# Values estimated by a neural network for materials that may not exist (not simulated directly)

[ML-r2SCAN+rVV10 with HSE06 band edges] Pt(111) deposited on X2 oxyorthosilicate-type Y2SiO5(001): electron Schottky barrier = 4.21 eV
[ML-r2SCAN] HgAg2SiTe3S (space group No. 8): lattice contribution to the thermal conductivity at 300 K (directional average, single isotope per element, r2SCAN + BTE) = 0.38 W/m-K
[ML-r2SCAN with HSE06 band edges] Ca3VN3 (space group Cmcm), S on N's site (remark: further charges may be stable): E(0/+) - E_VBM = 1.09 eV
[an ML model of a dielectric-dependent hybrid with spin–orbit coupling] LaSc0.5In0.5O3/Sr0.5Ca0.5ZrO3 heterojunction grown on PbZrO3(001) (remark: this method failed a lab check): ΔEv (LaSc0.5In0.5O3 relative to Sr0.5Ca0.5ZrO3) = 0.52 eV